Values estimated by a neural network for possibly hypothetical materials (not calculations).

ML-r²SCAN with HSE06's shift predicts that a-Zr–Sr–Al–Hf–O (23.9 at.% Zr, 5.3 at.% Sr, 3.2 at.% Al, 3.2 at.% Hf and 64.3 at.% O) (remark: a learned potential made the glass; this method failed a lab check) has an estimated Tauc bandgap E_g of 5.3 eV.
ML-r²SCAN gives Co₈ReB₃ [P4₁22, No. 91] an estimated E_gap of 0.0 eV.
ML-r²SCAN+rVV10 with HSE06 band edges predicts that Pa-3 PtAs2(100) on R-3c Al2O3(01-12) has a VBO (PtAs₂ relative to Al₂O₃) of 3.4 eV.
ML-r²SCAN+rVV10 gives Cs₂MgUAg₂Te₅ [P-1, No. 2] a CBM effective mass of 7 mₑ.